# Output of a DFT surrogate for real and hypothetical materials (not first-principles results)

formula, space group, theory, mean electron effective mass [m_e]
O5Sr4Zn, "R3m, No. 160", ML-r2SCAN meta-GGA, 0.43
C7H6FeN5, "P21, No. 4", ML-r²SCAN+rVV10, 19.2
GeNa2Rh2S6, "Cmcm, No. 63", ML-r2SCAN meta-GGA, 0.98
MgScInCoS5, Pc, ML-r²SCAN+rVV10, 4.3
Cl2H29Na5O24, "P-1, No. 2", ML-r²SCAN+rVV10, 1.03
Ag3Ca3InTe6, "Cmc21, No. 36", ML-r²SCAN+rVV10, 0.28
Cs3S3Sc, "P21/m, No. 11", ML-r²SCAN+rVV10, 1.42
Cl3Hg2, "P-1, No. 2", ML-r2SCAN meta-GGA, 0.78
Ga3LaO7Sr, "P21/m, No. 11", ML-r2SCAN meta-GGA, 0.42
O7Si2Sr3, "P21/c, No. 14", ML-r2SCAN meta-GGA, 0.47
InAlP2Se8, P222, ML-r²SCAN+rVV10, 2.25
GeO14P4Zn2, "C2/c, No. 15", ML-r2SCAN meta-GGA, 0.56
Al2NbO5, "Pnnm, No. 58", ML-r2SCAN meta-GGA, 3.7
Cd4OSe3, "Pmn21, No. 31", ML-r2SCAN meta-GGA, 0.102
CsKPdH2, I4mm, ML-r2SCAN meta-GGA, 0.58
Dy3O3Sb, "C2/m, No. 12", ML-r2SCAN meta-GGA, 2.60